Neural-network predictions for possibly hypothetical materials

When Y3Zn2Cd2GaTe10 [P21/c] (at 300 K) is calculated with ML-r²SCAN+rVV10, the monoisotopic lattice thermal conductivity is 0.78 W m⁻¹ K⁻¹. When SbZrIrO6 [Fmmm] (at 300 K) is calculated with ML-r²SCAN+U, the monoisotopic lattice thermal conductivity is 16.2 W m⁻¹ K⁻¹. When orthorhombic K₂LiAlP₂ [Pmc2₁] (at T = 300 K) is calculated with ML-r²SCAN, the monoisotopic lattice thermal conductivity is 2.98 W m⁻¹ K⁻¹. When PaCoPb [F-43m] (at 300 K) is calculated with ML-r²SCAN, the monoisotopic lattice thermal conductivity is 10.0 W m⁻¹ K⁻¹. We ran ML-r²SCAN+rVV10 on C3H3O2Br [Cmc21] (at 300 K) and found that its monoisotopic lattice thermal conductivity is 1.70 W m⁻¹ K⁻¹. We ran ML-r²SCAN on hexagonal Mg₂BeAl₈ZnO₁₆ [P6₃mc] (at T = 300 K) and found that its monoisotopic lattice thermal conductivity is 20.0 W m⁻¹ K⁻¹. We ran ML-r²SCAN on Cs2LiGaF6 [P-3m1] (at 300 K) and found that its monoisotopic lattice thermal conductivity is 1.06 W m⁻¹ K⁻¹. When monoclinic Sc₆Ti₉W₂O₂₉ [Cm] (at T = 300 K) is calculated with ML-r²SCAN, the monoisotopic lattice thermal conductivity is 5.7 W m⁻¹ K⁻¹. When rhombohedral CaMn(BO₃)₂ [R3̄] (at T = 300 K) is calculated with ML-r²SCAN, the monoisotopic lattice thermal conductivity is 14.2 W m⁻¹ K⁻¹. When orthorhombic TlCu₂SbS₄ [Ama2] (temperature: 300) is calculated with ML-r²SCAN, the average lattice thermal conductivity κL at room temperature without isotope scattering (Boltzmann transport equation, r2SCAN) is 0.57 W m⁻¹ K⁻¹. We ran ML-r²SCAN+U on tetragonal MnFe₂F₆ [P4₂/mnm] (at T = 300 K) and found that its monoisotopic lattice thermal conductivity is 6.6 W m⁻¹ K⁻¹. We ran ML-r²SCAN on Sc3Au3Bi3As [R3c] (temperature: 300) and found that its average lattice thermal conductivity κL at room temperature without isotope scattering (Boltzmann transport equation, r2SCAN) is 1.77 W m⁻¹ K⁻¹. When orthorhombic Li₄MgVCl₁₂ [Pmmm] (temperature: 300) is calculated with ML-r²SCAN+rVV10, the average lattice thermal conductivity κL at room temperature without isotope scattering (Boltzmann transport equation, r2SCAN) is 1.03 W m⁻¹ K⁻¹. When orthorhombic Y₂NiSiO₆ [Pna2₁] (at T = 300 K) is calculated with ML-r²SCAN+U, the monoisotopic lattice thermal conductivity is 4.3 W m⁻¹ K⁻¹. We ran ML-r²SCAN on tetragonal Bi₂Ta₃N₇ [P4̄2₁m] (temperature: 300) and found that its average lattice thermal conductivity κL at room temperature without isotope scattering (Boltzmann transport equation, r2SCAN) is 2.94 W m⁻¹ K⁻¹. We ran ML-r²SCAN on SrSe2 [Cmcm] (at 300 K) and found that its monoisotopic lattice thermal conductivity is 2.40 W m⁻¹ K⁻¹.